Surrogate-model predictions

Within ML-r2SCAN, interstitially diffusing Ge with charge 0 in zircon, ZrSiO4 is found to have a migration enthalpy of 0.44 eV.
Within surrogate HSE06, a nearest-neighbor pair of Cl on the C site and a Ca atom occupying a C site in 4H-SiC is found to have a stabilization energy of the pair in Ca_C(-2) + Cl_C(0) → Ca_C–Cl_C(-2) of 0.9 eV.
A complex of an extra, interstitial F atom and a Li interstitial in wurtzite BeO was studied in surrogate HSE06 (remark: shallow levels aren't counted), where its position of the +1/0 level above the VBM equals 1.44 eV.
A single Y atom replacing Ga immediately neighbouring S substituting for P in zinc-blende GaP was studied in estimated HSE06, where its binding energy with pair and constituents neutral equals 0.24 eV.
O on the Hf site next to Sn in place of one Hf atom in monoclinic HfO2 was studied in ML-HSE06 (remark: shallow levels aren't counted), where its transition level above valence band (+2/+1) equals 0.96 eV.
Within ML-estimated HSE06, Ge substituting for Ga in the first coordination shell of P at a site normally held by O in β-Ga2O3 (space group C2/m) (remark: shallow levels aren't counted) is found to have a +4/+2 thermodynamic level (from VBM) of 1.38 eV.
Within ML-predicted HSE06, a Se_N substitution paired with Se in place of one N atom in β-Si3N4 (space group P63/m) (remark: shallow levels aren't counted) is found to have a 0/-2 ionization level above the VBM of 5.09 eV.
Within ML-HSE06, a complex of Ti on the Hf site and a N atom at an interstitial site in Hf0.5Zr0.5O2 in hafnia's polar orthorhombic form, with Hf and Zr in alternate (001) planes (remark: shallow levels aren't counted) is found to have a E_C − ε(+1/-1) of 2.93 eV.
Within ML-estimated r2SCAN, N_int in charge state -1 in HfSiO4 (space group I41/amd) (zircon-type) is found to have a migration barrier of 1.21 eV.
Within estimated HSE06, substitutional germanium on the scandium sublattice beside a Cd_Sc substitution in cubic Sc2O3 is found to have a reaction energy gain for Cd_Sc(+1) + Ge_Sc(+1) → Cd_Sc–Ge_Sc(+2) of 0.13 eV.
Within ML-estimated HSE06, a complex of an Al atom occupying a Zn site and a Hf atom occupying a Zn site in InGaZnO4 (space group P2/m) (an ordered alloy) is found to have a binding energy (positive if they attract) (Fermi level at the valence band's top) of -0.51 eV.
Within ML-HSE06, an empty O lattice site paired with Te occupying one O site at nearest-neighbour distance in quartz-type GeO2 is found to have an association energy for Te_O(+2) + v_O(+2) → Te_O–v_O(+4) of -0.41 eV.
The Li-on-Al substitution next to an interstitial Fe atom in alpha-Al2O3 (space group R-3c) was studied in surrogate HSE06, where its stabilization energy of the pair in Li_Al(0) + Fe_i(+3) → Li_Al–Fe_i(+3) equals 1.78 eV.
Within ML-estimated r2SCAN, F migration by the vacancy mechanism in GaAs (space group F-43m) (zinc-blende, on As's site, paired with a vacancy of As, charge +1) is found to have a diffusion barrier of 2.44 eV.
A nearest-neighbor pair of a selenium atom occupying a silicon site and boron replacing a germanium atom in zinc-blende SiGe (space group F-43m) (an ordered alloy) was studied in ML-estimated HSE06, where its binding energy at E_F = the valence band's top equals 0.64 eV.
The 1NN complex of Li substituting for In with one O atom in an interstitial position in bixbyite In2O3 was studied in surrogate HSE06, where its stabilization energy of the pair in Li_In(-1) + O_i(+1) → Li_In–O_i(0) equals 2.43 eV.